Machine-learning estimates, not calculations

{"formula": "wurtzite AlN", "case": "Se occupying one N site paired with the Zn_Al substitutional defect at nearest-neighbour distance", "xc": "estimated HSE06", "reaction energy gain for Se_N(+1) + Zn_Al(+1) → Se_N–Zn_Al(+2) [eV]": 1.6}
{"formula": "HfO2", "sg": "Pca21", "case": "first-neighbour pair formed by substitutional Si on the Hf site and a single As atom replacing O", "xc": "estimated HSE06", "pair binding energy at total charge -1 [eV]": 1.6}
{"formula": "silicon", "case": "single Pd atom replacing Si and one Si atom in an interstitial position side by side", "xc": "ML-estimated HSE06", "remark": "shallow levels aren't counted", "transition level for 0/-1 relative to the VBM [eV]": 0.96}
{"formula": "Sc2O3", "case": "interstitial Sn atom, q = 0, bixbyite", "xc": "ML-HSE06", "long-range migration barrier [eV]": 1.19}
{"formula": "alpha-Al2O3", "case": "complex of the Nb_Al substitutional defect and a single Cl atom replacing O at nearest-neighbour separation", "xc": "estimated HSE06", "pair binding energy for a Fermi level at the conduction band's bottom [eV]": 1.49}
{"formula": "zinc-blende AlAs", "case": "Sc on the Al sublattice and an interstitial N atom side by side", "xc": "ML-predicted HSE06", "binding energy for Sc_Al(0) + N_i(0) → Sc_Al–N_i(0) [eV]": 0.34}
{"formula": "3C-SiC", "case": "vacancy-mediated O_Si (V_Si partner) in the -2 charge state", "xc": "estimated r2SCAN", "migration barrier [eV]": 5.77}
{"formula": "wurtzite GaN", "sg": "P63mc", "case": "nearest-neighbour configuration of substitutional Be on the Ga site and interstitial H", "xc": "estimated HSE06", "complex binding energy with E_F at mid-gap [eV]": 1.64}
{"formula": "wurtzite BeO", "case": "mobile interstitial W in charge state +4", "xc": "ML-r2SCAN", "migration barrier [eV]": 2.64}
{"formula": "monoclinic ZrO2", "case": "In_Zr-Ti_Zr complex", "xc": "ML-estimated HSE06", "remark": "shallow levels aren't counted", "transition level above valence band (-1/-2) [eV]": 3.98}
{"formula": "CaF2", "sg": "Fm-3m", "case": "Sb migration by the vacancy mechanism, fluorite-type, on Ca's site, paired with a vacancy of Ca, charge +1", "xc": "estimated r2SCAN", "long-range migration barrier [eV]": 2.72}
{"formula": "beta-Si3N4", "case": "Ge at a site normally held by Si and one Zn atom in place of a host Si atom on neighbouring sites", "xc": "ML-predicted HSE06", "association energy for Ge_Si(0) + Zn_Si(-1) → Ge_Si–Zn_Si(-1) [eV]": 0.02}
{"formula": "low quartz (SiO2)", "case": "C replacing a Si atom paired with a Li atom occupying a Si site", "xc": "ML-HSE06", "remark": "shallow levels aren't counted", "energy of the +1/0 transition above the valence band top [eV]": 1.5}
{"formula": "rutile SnO2", "case": "Se on O's site next to a vacancy of O", "xc": "estimated HSE06", "remark": "shallow levels aren't counted", "+2/0 level, VBM-referenced [eV]": 2.52}
{"formula": "HfZrO4", "sg": "Pc", "case": "Zn_Hf substitutional defect immediately neighbouring W substituting for Zr, an ordered alloy", "xc": "estimated HSE06", "remark": "shallow levels aren't counted", "ε(+2/+1) referenced to the valence band edge [eV]": 0.76}
{"formula": "GeO2", "sg": "P42/mnm", "case": "P_int(+1), rutile", "xc": "ML-r2SCAN", "activation energy for migration [eV]": 1.81}